Machine-learning estimates, not calculations

At the ML-predicted r2SCAN+rVV10 level, a Ti3SiC2(0001) [P6_3/mmc]/ZnAl2Se4(100) [I-4] stack (remark: this method failed a lab check: work of separation) shows a work of interfacial separation of 2.2 J/m2. At the ML-predicted r2SCAN+rVV10 level, an InBi(001) [P4/nmm]/MgAu(100) [Pm-3m] stack shows a work of interfacial separation of 1 J/m2. According to ML-predicted r2SCAN+rVV10, a Cu2SnTe3(010) [Imm2]/LuRh2(110) [Fd-3m] stack has a work of interfacial separation of 2 J/m2. At the ML-predicted r2SCAN+rVV10 level, a Pt(111) [Fm-3m]/PdGe(101) [Pnma] stack shows a work of interfacial separation of 3.6 J/m2.